Machine-learning estimates for known or invented materials

## trigonal RbErHgCl$_{6}$ (space group P312)
ML-r2SCAN+rVV10 results
electron effective mass: 0.93 m_0

## monoclinic C$_{7}$H$_{12}$Cl$_{6}$N$_{6}$O$_{6}$ (space group C2)
ML-r2SCAN+rVV10 results
electron effective mass: 8.2 m_0

## monoclinic RbCa$_{2}$Ta$_{3}$O$_{10}$ (space group Cm)
ML-r2SCAN results
electron effective mass: 0.62 m_0

## trigonal CsKRbTlRu$_{2}$Br$_{12}$ (space group P312)
ML-r2SCAN+rVV10 results
electron effective mass: 11.1 m_0

## monoclinic Rb$_{10}$UMo$_{6}$I$_{6}$Cl$_{27}$ (space group P2$_{1}$/c)
ML-r2SCAN+U results
electron effective mass: 19.2 m_0

## C4H2CuN2O2 (space group C2/c)
ML-r2SCAN+rVV10 results
electron effective mass: 16.3 m_0

## trigonal LiMnAlTl$_{2}$Co$_{2}$F$_{12}$ (space group P-31c)
ML-r2SCAN+U results
electron effective mass: 4.3 m_0

## hexagonal TlGdSe$_{2}$ (space group P6$_{3}$/mmc)
ML-r2SCAN+rVV10 results
electron effective mass: 1.28 m_0

## orthorhombic Na$_{2}$Ti$_{2}$CuBr$_{8}$Cl$_{2}$ (space group Fmmm)
ML-r2SCAN+rVV10 results
electron effective mass: 3.7 m_0

## monoclinic C$_{4}$H$_{6}$Cl$_{4}$Ni$_{4}$O$_{4}$ (space group P2$_{1}$/c)
ML-r2SCAN+rVV10 results
electron effective mass: 26.2 m_0

## orthorhombic CuAlTeS (space group I2$_{1}$2$_{1}$2$_{1}$)
ML-r2SCAN results
electron effective mass: 0.260 m_0

## Bi4SrMo2O12 (space group P-1)
ML-r2SCAN+U results
electron effective mass: 2.58 m_0

## triclinic C$_{16}$H$_{12}$Y$_{3}$O$_{4}$Mo (space group P-1)
ML-r2SCAN+rVV10 results
electron effective mass: 8.2 m_0

## Na3AsSO3·7H2O (space group P21)
ML-r2SCAN results
electron effective mass: 0.57 m_0

## triclinic Se$_{4}$Br$_{2}$O$_{15}$ (space group P1)
ML-r2SCAN+rVV10 results
electron effective mass: 3.3 m_0

## RbPbPS4 (space group P212121)
ML-r2SCAN+rVV10 results
electron effective mass: 1.21 m_0

## hexagonal LiBe$_{2}$NbO$_{4}$ (space group P6$_{3}$/mmc)
ML-r2SCAN results
electron effective mass: 1.88 m_0

## monoclinic C$_{16}$H$_{12}$O$_{5}$Ni (space group P2/c)
ML-r2SCAN+rVV10 results
electron effective mass: 4.3 m_0

## CaCd7Sb4Cl4 (space group I-42d)
ML-r2SCAN results
electron effective mass: 0.155 m_0

## monoclinic CsPaPuO$_{6}$ (space group P2$_{1}$/c)
ML-r2SCAN results
electron effective mass: 9.9 m_0

## Rb2LiSbS4 (space group P21/c)
ML-r2SCAN+rVV10 results
electron effective mass: 1.07 m_0

## Sb12H12AlCl2Br (space group P21)
ML-r2SCAN+rVV10 results
electron effective mass: 0.72 m_0

## rhombohedral ordered Sr$_{0.5}$Ca$_{0.5}$GeTe$_{2}$ (space group R3)
ML-r2SCAN+rVV10 results
electron effective mass: 0.42 m_0

## C12H14FBO2S (space group P-1)
ML-r2SCAN+rVV10 results
electron effective mass: 5.6 m_0

## orthorhombic BaNdAuTeSe$_{2}$ (space group Cmcm)
ML-r2SCAN+rVV10 results
electron effective mass: 0.81 m_0

## Cs2TiSe3 (space group C2/c)
ML-r2SCAN+rVV10 results
electron effective mass: 1.64 m_0

## rhombohedral SrSc$_{21}$Cu$_{7}$MoO$_{39}$ (space group R3)
ML-r2SCAN results
electron effective mass: 7.4 m_0

## orthorhombic SrHgP$_{4}$S$_{8}$ (space group Immm)
ML-r2SCAN+rVV10 results
electron effective mass: 0.93 m_0

## triclinic Ca$_{2}$La$_{2}$Nb$_{2}$CoCuO$_{12}$ (space group P1)
ML-r2SCAN+U results
electron effective mass: 3.5 m_0

## triclinic Cs$_{3}$RbSb$_{2}$Se$_{5}$ (space group P-1)
ML-r2SCAN+rVV10 results
electron effective mass: 1.52 m_0

## cubic FrCaHgBi (space group F-43m)
ML-r2SCAN+rVV10 results
electron effective mass: 0.229 m_0

## cubic Rb$_{2}$LiCr(CN)$_{6}$ (space group Fm-3m)
ML-r2SCAN results
electron effective mass: 3.4 m_0